Machine-learning estimates for materials that may not exist (not first-principles results)

We ran ML-r²SCAN+rVV10 on an ordered Mg0.75Zn0.25Te(0001) slab [P3m1, trigonal] and found that its ionization potential is 5.85 eV.
We ran ML-r2SCAN on an AlAsGe2(100) slab [Pmn21, orthorhombic] and found that its ionization potential is 5.00 eV.